Estimated by a model fitted to DFT

MAX-phase V$_2$GaC (10$\bar{1}$0)/fluorite-type PtIn$_2$ (110) stack; surrogate r2SCAN+rVV10; work of separation 1.59 J/m²
P63/mmc ScTe(10-10) on P-3m1 La2O2S(0001); surrogate r2SCAN+rVV10 (remark: this method failed a lab check: work of separation); work of separation 0.67 J/m²